Within ML-r²SCAN, intermetallic Sr3Zn4Ga2 (space group C2/m, no. 12) is found to have an interband ε_2 at 3 eV of 6.0. Within ML-r²SCAN, SrSc10Ga2NiPd9 (space group P4/mmm, no. 123) is found to have an interband ε_2 at 3 eV of 7.0. ScAg6Zn2 (space group Pmm2) was studied in ML-r²SCAN, where its interband ε_2 at 3 eV equals 8. Ti18CoSb6Pd3Rh (space group Pm, no. 6) was studied in ML-r²SCAN, where its interband ε_2 at 3 eV equals 15. Within ML-r²SCAN, intermetallic Ca2TiSn (space group P2_1, no. 4) is found to have an interband ε_2 at 3 eV of 10. CaRh3N2 (space group C2/m) was studied in ML-r²SCAN, where its interband ε_2 at 3 eV equals 10. Within ML-r²SCAN, MgPd4Au (space group C2/m) is found to have an interband ε_2 at 3 eV of 10. Within ML-r²SCAN, Ti2Fe2Pt2ZnAl (space group P-4m2, no. 115) is found to have an interband ε_2 at 3 eV of 19.